{"compound": "GeAsSe", "space_group": "Pnna", "system": "silver incorporated on the selenium sublattice, in the growth that favours it most", "method": "ML-r2SCAN+rVV10 with HSE06 band edges", "remark": "further charges may be stable", "formation energy E_f of the defect with charge -1 for a Fermi level at the top of the valence band [eV]": 2.66}
{"compound": "BeGa2O4", "space_group": "Fd-3m", "method": "ML-r2SCAN", "largest frequency gap in the phonon band structure [cm^-1]": 43}
{"compound": "Ca6GdSiNiBi3", "space_group": "P2_1/c", "method": "ML-r2SCAN", "Debye temperature from the first moment of the phonon density of states [K]": 248}
{"compound": "BaAuZn11", "space_group": "C2/m", "method": "ML-r2SCAN", "density of states at the Fermi level with spin-orbit coupling [per eV per atom]": 0.326}